# A fitted model's guesses for materials that may not exist

Within ML-r2SCAN+U, HgFe4GaO7 [P21, no. 4] is found to have a predicted gap slope with log volume of -0.97 eV.
Within ML-r²SCAN, CaIr2O2 [P4/nmm, no. 129] is found to have an interband ε2 (5 eV) of 4.04.
Within ML-r2SCAN+U, the (100) surface of ScF3 [C2/c, no. 15] is found to have a filled surface states above valence top of 0.535 eV.
Within ML-r2SCAN+rVV10, Mg7In8Ni5Bi10As4 [Imm2, no. 44] is found to have an interband ε2 (1 eV) of 26.1.
Sc4SeS2 [Cmcm, no. 63] was studied in ML-r2SCAN+rVV10, where its interband ε2 (1.5 eV) equals 18.8.
Within ML-r²SCAN, YNiPd [P4/mmm] is found to have an absorption of a small sphere in water (700 to 1350 nm) of 4.70 μm²/μm³.
Zr6RuS2 [P-62m] was studied in ML-r²SCAN, where its resistivity times mean free path along best axis equals 8.4 ×10⁻¹⁶ Ω m².
Within ML-r2SCAN+rVV10, Y2TaTiTe3C3 [P3m1] is found to have a permittivity at 633 nm (ε1) of 4.9.